| Crystal | Space group | Theory | in-plane (ab) hole effective mass [m₀] |
|---|---|---|---|
| Rb₂K₅O₂Cl₃ | I4/mmm, tetragonal | ML-r²SCAN+rVV10 | 1.15 |
| K₄LiTm₈Ag₃Br₈Cl₂₄ | R-3, rhombohedral | ML-r²SCAN+rVV10 | 7.3 |
| TbNb3(PO4)6 | R3 | ML-r²SCAN | 17.8 |
| Na3Tl(NO3)4 | R32 | ML-r²SCAN | 10.7 |
| ordered CdSe₀.₂S₀.₈ | P3m1, trigonal | ML-r²SCAN | 0.78 |
| MgGeHfO6 | P-31c | ML-r²SCAN+U | 5.7 |
| ZnReCl₆ | P-31c, trigonal | ML-r²SCAN+rVV10 | 6.6 |
| Ba2CeThO6 | R-3 | ML-r²SCAN | 1.90 |
| K2Li2TeSe | P4mm | ML-r²SCAN+rVV10 | 0.70 |
| LaBiO3 | R3c | ML-r²SCAN | 3.4 |
| Ca₃SbP | R3c, rhombohedral | ML-r²SCAN+rVV10 | 1.14 |
| Ba₃ZnRuO₆ | R-3c, rhombohedral | ML-r²SCAN | 8.9 |